Surrogate-model predictions

ML-r²SCAN+rVV10 run on Fm-3m ScAs(100) covered by Fd-3m LaRu2(100) finished: work of separation = 2.3 J/m²
ML-r²SCAN+rVV10 run on Fm-3m Na2Se(110) covered by Pnma LaLuO3(100) finished: work of separation = 0.83 J/m²
ML-r²SCAN+rVV10 run on Pnma InSbS3(001) covered by I4/mcm TiSb2(110) (remark: this method failed a lab check: work of separation) finished: work of separation = 0.8 J/m²
ML-r²SCAN+rVV10 run on P6_3/mmc AuSn(0001) covered by Pnma Ni2Si(001) finished: work of separation = 2.8 J/m²
ML-r²SCAN+rVV10 run on Fm-3m Au(100) on Fm-3m NaF(100) (remark: this method failed a lab check: work of separation) finished: work of separation = 0.42 J/m²
ML-r²SCAN+rVV10 run on I4/mcm TiSb2(101) covered by P4/mcc TaTe4(110) finished: work of separation = 0.92 J/m²
ML-r²SCAN+rVV10 run on Fd-3m LaMg2(110) on Pm-3m RbCaF3(110) (remark: this method failed a lab check: work of separation) finished: work of separation = 0.97 J/m²
ML-r²SCAN+rVV10 run on Im-3m Ta(110) on P21/m TaSe3(001) finished: work of separation = 2.73 J/m²
ML-r²SCAN+rVV10 run on Cmc2_1 WP2(021) covered by R-3c LaCuO3(01-12) finished: work of separation = 3.01 J/m²
ML-r²SCAN+rVV10 run on P-3m1 TiS2(0001) covered by Pm-3m CsCl(100) finished: work of separation = 0.16 J/m²
ML-r²SCAN+rVV10 run on Fm-3m Co(100) on C2/m TiO(20-1) finished: work of separation = 3.43 J/m²
ML-r²SCAN+rVV10 run on P6_3/mcm Y5Ge3(10-10) covered by R-3m Y2C(10-14) finished: work of separation = 1.67 J/m²
ML-r²SCAN+rVV10 run on Pm-3m CsHgF3(110) covered by P6_3/mmc Be(0001) (remark: this method failed a lab check: work of separation) finished: work of separation = 1.84 J/m²
ML-r²SCAN+rVV10 run on P42/mnm MgSb2O6(001) on P213 OsSi(110) finished: work of separation = 3.78 J/m²
ML-r²SCAN+rVV10 run on I-42d SiO2(110) on P-3m1 Ge2As2Te5(0001) finished: work of separation = 0.61 J/m²
ML-r²SCAN+rVV10 run on Fm-3m Mg2Sn(111) covered by P-62m CaAgAs(10-10) finished: work of separation = 1.28 J/m²